formula; space group; system; method; result
SmSb3Se6; P2_1/m, no. 11; -; ML-r²SCAN+rVV10; density of states effective mass for electrons 0.73 m0
Sn4As2SeO; I4_1/a, no. 88; -; ML-DFT (r2SCAN); lowest plasmon excitation energy 14.2 eV
Tl2Ta2S6; Immm, no. 71; -; ML-r²SCAN shifted to the HSE06 gap; optical anisotropy Δn (589 nm) 0.68
Ca2TaSn2C2; R-3m, no. 166; -; ML-DFT (r2SCAN); calculated density 6.10 g cm⁻³
K2S2O8(11-1) surface; P-1, no. 2; -; ML-DFT (r2SCAN); predicted surface bandgap Eg 4.49 eV
Sr5V3Se3O9F; P6_3/m, no. 176; at a temperature of 300 K; ML-DFT (r2SCAN); frequency below which phonons contribute 50% of κL 37.1 cm^-1
Nb12NiAu3; Pmmm, no. 47; -; ML-DFT (r2SCAN); R at λ = 633 nm 66.2 %
DySnF7; P2_1, no. 4; -; ML-r²SCAN shifted to the HSE06 gap; 589 nm absorption coefficient due to k-conserving transitions 0.0 per μm
K3O(GaO2); I4cm, no. 108; -; ML-DFT (r2SCAN); 66 component of the elastic stiffness tensor in Voigt notation 19.9 GPa
YAlB4; Pbam, no. 55; -; ML-DFT (r2SCAN); interband contribution to ε2 at 1 eV 26.4
Ra3YB9O18; P1, no. 1; -; ML-r²SCAN+SOC; r2SCAN+SOC band gap 5.39 eV
Sr2RhGeSn; C2/m; -; ML-DFT (r2SCAN); 13 component of the elastic stiffness tensor in Voigt notation 26 GPa